# Neural-network predictions (not calculations)

Strontium-site gadolinium in Sr4RhTaO8 [#65] was studied in ML-HSE06 (remark: further charges may be stable; 4f levels left out), where its transition level above valence band (+1/0) equals 2.91 eV.
Within ML-DD-RSH-CAM, interstitial H in MoSeS [P63mc] (remark: further charges may be stable) is found to have a transition level above valence band (+1/0) of 0.92 eV.